LaSi on Ge(001); ML-r2SCAN meta-GGA; interfacial energy per unit area (γ$_{int}$) -0.28 J m⁻²